## Na2 Pt1 Te2(010) slab (#64), from the bulk band edges
ML-HSE06 results
E_vac − E_VBM: 3.9 eV